Rough figures, taken from calculations and perturbed at random

cubic Sc2O3 [Ia-3], zirconium replacing a scandium atom; approximate HSE06; energy of the +1/-1 transition below the conduction band bottom: 0.4 eV
InGaZnO4 [P2/m], single N atom replacing O immediately neighbouring a vacancy on the Zn sublattice, an ordered alloy; approximate HSE06 (remark: N_O–v_Zn(+3) can rearrange into a lower defect; the host may rearrange around N_O–v_Zn(+3); N_O–v_Zn(+2) can rearrange into a lower defect; the host may rearrange around N_O–v_Zn(+2); N_O–v_Zn can rearrange into a lower defect); depth of the +3/+2 level below the CBM: 1.95 eV
4H-SiC, substitutional P on the C sublattice next to P replacing a Si atom; approximate HSE06; distance of the +2/0 level below the conduction band: 0.65 eV
cubic Y2O3 [Ia-3], Si on Y's site; approximate HSE06; E_C − ε(+1/-1): 0.55 eV
wurtzite AlN, Li_Al substitution paired with a Zn_Al substitution; approximate HSE06; depth of the +1/0 level below the CBM: 4.78 eV
silicon, nearest-neighbor pair of interstitial Si and an Al_Si substitution; approximate HSE06 (remark: Al_Si–Si_i(+2) has rearranged away from the named sites; Al_Si–Si_i(+1) has rearranged away from the named sites); energy of the +2/+1 transition below the conduction band bottom: 0.51 eV
cubic diamond (C), single O atom replacing C next to a single As atom replacing C; approximate HSE06 (remark: As_C–O_C(0) has rearranged away from the named sites); transition level below conduction band (+1/0): 3.11 eV
α-Al2O3, C_Al-F_O complex; approximate HSE06 (remark: C_Al–F_O can rearrange into a lower defect); CBM-referenced depth of ε(+1/0): 3.44 eV
zinc-blende CdTe, complex of the As-on-Te substitution and Ag occupying one Cd site at nearest-neighbour separation; approximate HSE06 (remark: the host may rearrange around Ag_Cd–As_Te(0)); transition level below conduction band (+2/0): 0.67 eV
hexagonal GaN, O on N's site next to Si on Ga's site; approximate HSE06; transition level below conduction band (+2/0): -0.06 eV
α-quartz SiO2, Sn_Si substitutional defect in the first coordination shell of the F interstitial; approximate HSE06 (remark: Sn_Si–F_i can rearrange into a lower defect); ε(0/-1) measured down from the conduction band edge: 6.17 eV